Approximate values: calculated results with some random noise added.

The table lists the approximate r²SCAN metastable ε(-/2-) − E_v for the Si-C pair (SiHf–CO) in ordered Hf0.5Zr0.5O2 (Pc, monoclinic, alloy with ordered site occupancy) as about 2.73 eV.
With approximate HSE06, the metastable ε(3+/2+) − E_v for a selenium divacancy (VSe–VSe) in zinc-blende ZnSe (F-43m, cubic) is -0.3 eV.
Applied to the Si-As pair (SiC–AsSi) in 4H-carborundum (P6_3mc, hexagonal) (remark: As_Si–Si_C can rearrange into a lower defect), approximate r²SCAN gives the metastable ε(0/-) − E_v as about 2.74 eV.
We report the approximate HSE06 metastable ε(2-/3-) − E_v for the Sr-Mg pair (SrHf–MgHf) in ordered Hf0.5Zr0.5O2 (Pc, monoclinic, alloy with ordered site occupancy) (remark: the host may rearrange around Mg_Hf–Sr_Hf(-2)) as 1.74 eV.
At the approximate r²SCAN level, the metastable ε(0/-) − E_v for Ag on Zn's site next to a vacancy of S in zinc-blende ZnS (F-43m) is about 0.82 eV.
The approximate r²SCAN prediction for the metastable ε(0/-) − E_v of the N-H pair (N_i–H_i) in monoclinic hafnium(IV) oxide (remark: H_i–N_i can rearrange into a lower defect) is 2.8 eV.
As for Si on Al's site next to interstitial O in α-Al2O3 (R-3c), the metastable ε(-/2-) − E_v with approximate HSE06 comes out at about 7.14 eV.
